A machine-learned model estimated all of the following values to approximate the stated functional; they are not calculations or measurements. Some random noise has been added.

Here the binding energy (drop in energy from two distant neutral defects to one neutral pair) for Zn on the W sublattice and the Au adatom side by side in monolayer WSe2 is given by ML-estimated HSE06 as 1.38 eV.
With the ML-estimated r2SCAN functional, the relaxed work of separation (impurity left on the energetically preferred surface) for Sn(100) on Ga-ended Ti2GaC(0001) (211 MAX structure) with O at a coverage of 0.40 ML trapped beneath the film (remark: not checked against measurements) works out to 0.8 J/m2.
Question: For a defect pair in InGaZnO4 (P2/m) with a single F interstitial next to the Zr_i defect, what is the binding energy (separated minus paired, all defects neutral) in ML-estimated HSE06? Answer: 4.1 eV.
If ML-estimated HSE06 is used for one Ba atom in place of a host Ge atom and Al occupying one Ge site on neighbouring sites in germanium, the resulting binding energy (neutral pair relative to its separate neutral parts, positive if bound) is 0.4 eV.
Using ML-estimated r2SCAN, we find that the segregation energy for a substitutional Si atom at an interface site in the YSi (CrB type)/Ge(001) stack (remark: an idealized interface) is 0.3 eV.
We report the ML-estimated r2SCAN+rVV10 relaxed separation work (lower of the values for leaving the impurity on the film or on the substrate) for the Pb(111)/Sr-ended SrVO3(001) (cubic perovskite structure) junction incorporating F at an areal density of 4.1 nm^-2 (remark: this method has passed no lab check, and failed one on pairs that react) as 0.48 J/m2.
Estimated pair binding energy (energy of the isolated neutral defects minus that of the neutral pair) for substitutional La on the Ge site as a nearest neighbour of the Hf_Si substitutional defect in SiGe, ordered as zinc blende (the real alloy is random) (ML-estimated HSE06): 2.5 eV.
